Estimated by a model fitted to DFT

crystal	space group	system	functional	result
zinc-blende GaP	F-43m	Al occupying one Ga site in the first coordination shell of the Ag_Ga substitutional defect	ML-estimated HSE06	fixed-charge binding energy for Ag_Ga(-1) + Al_Ga(0) → Ag_Ga–Al_Ga(-1) 0.07 eV
monoclinic HfO2	-	iodine at an oxygen site paired with tin substituting for hafnium	estimated HSE06	binding energy of the +5 complex 0.42 eV
cubic In2O3	-	Ca_In substitutional defect in the first coordination shell of S occupying one O site	surrogate HSE06	reaction energy gain for Ca_In(-1) + S_O(+6) → Ca_In–S_O(+5) 3.08 eV
2H-WSe2	-	B on W's site next to S on Se's site	ML-HSE06	binding energy for B_W(-1) + S_Se(0) → B_W–S_Se(-1) 0.04 eV
diamond	-	Au_C substitutional defect and interstitial Cr side by side	ML-estimated HSE06	binding energy associated with Au_C(-2) + Cr_i(+1) → Au_C–Cr_i(-1) 5.54 eV
4H-SiC	P63mc	vacancy on the Si sublattice paired with one Cr atom in an interstitial position at nearest-neighbour distance	ML-HSE06	association energy for v_Si(-1) + Cr_i(+1) → v_Si–Cr_i(0) 4.2 eV
diamond cubic Si	-	nearest-neighbour pair of the Pd-on-Si substitution and Al substituting for Si	ML-estimated HSE06	binding energy (positive if they attract) (Al_Si(-1) + Pd_Si(0) → Al_Si–Pd_Si(-1)) 0.58 eV
Hf0.5Zr0.5O2 in hafnia's polar orthorhombic form, with Hf and Zr in alternate (001) planes	-	Mg on Zr's site next to a vacancy of Hf	ML-HSE06	pair binding energy at total charge -3 0.22 eV
wurtzite GaN	-	Ge_Ga-Y_Ga pair	surrogate HSE06	pair binding energy at total charge +1 0.06 eV
cubic CeO2	-	1NN complex of Sc substituting for Ce with one Cu atom in place of a host Ce atom	ML-predicted HSE06	neutral complex dissociation energy 1.1 eV
alpha-quartz SiO2	P3221	substitutional Zn on the Si site directly beside Al at a site normally held by Si	estimated HSE06	binding energy evaluated at the valence band's top 0.96 eV
beta-Ga2O3	C2/m	Zr at a site normally held by Ga as a nearest neighbour of the N interstitial	ML-estimated HSE06	energy released by the reaction Zr_Ga(+1) + N_i(-1) → Zr_Ga–N_i(0) 1.06 eV